Surrogate-model predictions

formula, symmetry, system, theory, remark, result
HfZrO4, Pc, "La on Zr's site next to P on O's site, an ordered alloy", estimated HSE06, -, binding energy associated with La_Zr(-1) + P_O(+3) → La_Zr–P_O(+2) 0.92 eV
SiC, -, "Co_Si–V_Si pair carrying total charge 0, 4H", ML-r2SCAN, -, diffusion barrier 4.06 eV
baddeleyite-type HfO2, -, nearest-neighbour configuration of a single Si atom replacing Hf and the Li_i defect, ML-predicted HSE06, -, binding energy with the Fermi level at the host's own trapped hole's level 0.3 eV
bixbyite Y2O3, -, Sr-on-Y substitution in the first coordination shell of C occupying one O site, ML-predicted HSE06, -, defect-pair binding energy for C_O(+1) + Sr_Y(-1) → C_O–Sr_Y(0) 0.66 eV
bixbyite In2O3, Ia-3, complex of Ca at an In site and interstitial Cl, ML-estimated HSE06, -, binding energy associated with Ca_In(-1) + Cl_i(+1) → Ca_In–Cl_i(0) 0.81 eV
CdTe, F-43m, "Re migration by the vacancy mechanism, zinc-blende, on Cd's site, paired with a vacancy of Cd, charge -2", ML-r2SCAN, -, migration barrier 1.49 eV
2H-MoS2, P63/mmc, first-neighbour pair formed by Nb at a site normally held by Mo and substitutional Zn on the Mo site, estimated HSE06, shallow levels aren't counted, CBM-referenced depth of ε(0/-1) 1.31 eV
orthorhombic Si2N2O, -, S_O substitution beside fluorine replacing an oxygen atom, surrogate HSE06, -, binding energy of the -1 complex 0.43 eV
monoclinic ZrO2, P21/c, complex of Al at a Zr site and W on the Zr site, ML-estimated HSE06, -, binding energy for all-neutral constituents 3 eV
α-Al2O3, -, Ag on Al's site next to Si on Al's site, estimated HSE06, -, stabilization energy of the pair in Ag_Al(0) + Si_Al(+1) → Ag_Al–Si_Al(+1) 0.41 eV
β-Si3N4, -, complex of substitutional O on the N sublattice and a S_N substitution, ML-HSE06, shallow levels aren't counted, ε(0/-2) referenced to the valence band edge 4.53 eV
zinc-blende GaAs, -, Cu on Ga's site next to Na on Ga's site, surrogate HSE06, -, binding energy (positive if they attract) (Cu_Ga(-1) + Na_Ga(-2) → Cu_Ga–Na_Ga(-3)) -0.3 eV